Neural-network predictions for materials that may not exist (not calculations)

Compound  Space group  Case  Functional  Remark  Result
LuTc on amorphous Al2O3  -  -  ML-DFT-r2SCAN  a learned potential made the glass  unrelaxed work of separation 3.24 J/m²
HfV4In2O14  P-1  -  ML-r²SCAN+U  without LO-TO splitting  top optical phonon 936 cm⁻¹
Ge4Sb14Te16S66 glass (at.%)  -  -  ML-r²SCAN+D3  a learned potential made the glass  formation energy -0.03 eV/atom
Cs2Ba4Ag4Au2Se3S3  P-1, #2  -  ML-r²SCAN+rVV10  -  shear modulus 16.2 GPa
Na4GeS4  Cc, #9  V(S)⁰ defect, S-rich  ML-DFT-r2SCAN  -  defect formation energy 2.08 eV
Ba6ZrSc3Ag2Sb4O19  P-3m1, #164  -  ML-DFT-r2SCAN  -  energy of formation -2.64 eV per atom
Na2Ag2HgCl6  C2/m, #12  -  ML-r²SCAN+rVV10  -  mean electron mass 0.53 electron masses
Zr0.54Hf0.46O1.29N0.48 glass  -  -  ML-r²SCAN+rVV10  a learned potential made the glass  density 7.55 g/cm³
RaGe4O9  P-6c2, #188  interstitial radium (Ra(i)) diffusion, ion charge: 2, path: the easiest  ML-r²SCAN on a learned potential's paths  -  migration barrier 2.27 eV
Te2ZnN  P6_3/mmc, #194  (21-30) surface plane  ML-DFT-PBEsol  -  work function 4.67 eV
W  Pm-3n, #223  dilute Al impurity  ML-DFT-r2SCAN  -  heat of solution from its element 0.01 eV
Ba3Sc2MoO9  P-3m1, #164  -  ML-DFT-HSE06  without LO-TO splitting  top optical phonon 822 cm⁻¹